Rough figures, taken from calculations and perturbed at random.

Note on a vacancy of B next to interstitial H in h-BN (P63/mmc): (2-/-) defect level below the bottom of the conduction band with approximate HSE06 hybrid DFT is about 2.1 eV.
Next is a film of hexagonal PdTe(10-10) on tetragonal MoSi<sub>2</sub>(101), where approximate r²SCAN+rVV10 puts the W<sub>sep</sub> at about 1.8 J m-2.
In the case of Sn_Ga or Sn_In at the In<sub>0.5</sub>Ga<sub>0.5</sub>As/InP(001) interface (0.72×10¹⁴ per cm²), the dopant energy at the interface relative to that in bulk InP from approximate r2SCAN meta-GGA is -0.2 eV.
This section concerns the Cl-Y pair (Cl<sub>O</sub>–Y<sub>Zr</sub>) in m-zirconium(IV) oxide (remark: the host may rearrange around Cl_O–Y_Zr(+2)), whose (2+/4+) defect level above the top of the valence band in approximate r2SCAN meta-GGA is about -0.41 eV.
With the approximate HSE06 hybrid DFT functional, the maximum saddle-point energy of jumps in which the solute moves for Si-vacancy-assisted migration of Si-site Se in 4H-carborundum (charge state +1, unpaired electrons: 1) works out to about 6.53 eV.
Going by approximate HSE06 hybrid DFT, the complex binding energy (Fermi energy at mid-gap, energy cost of separating the pair) for the Ge-vacancy pair (Ge<sub>Si</sub>–V<sub>Si</sub>) in quartz (silicon(IV) oxide) (P3<sub>2</sub>21, no. 154) (remark: Ge_Si–v_Si(-1) may not be converged; Ge_Si–v_Si can rearrange into a lower defect) should be about 0.9 eV.
Approximate r2SCAN meta-GGA interstitial site energy at the interface, referenced to the main interface site for H_i at the AlN/GaN(0001) heterointerface (2.85×10¹⁴ per cm²): about 0.0 eV.
In this work, the barrier height for holes going from HgCdTe<sub>2</sub> to LiBr for tetragonal HgCdTe<sub>2</sub>(100) [zincblende (110)]/cubic LiBr(100) at the approximate r²SCAN+rVV10 with HSE06 band edges level is about 2.1 eV.
Entry for Os3W on amorphous SiO2 (remark: a learned potential made the glass): approximate r2SCAN meta-GGA work per unit area to separate the interface without relaxation = 0.5 J m-2.
At the approximate HSE06 + SOC level, the n-SBH change for P for Si in plane 5 (site 1, with 4 Si as neighbours) at a contact of amorphous Ti0.33Si0.67 on Si, sample 1 is about -1.2 eV.
Modelling the Ge-vacancy pair (Ge<sub>Si</sub>–V<sub>Si</sub>) in alpha-quartz silicon(IV) oxide (remark: Ge_Si–v_Si(-1) may not be converged; Ge_Si–v_Si can rearrange into a lower defect) with approximate PBE0, one finds that the acceptor ionization energy (-/0) is about 3.5 eV.
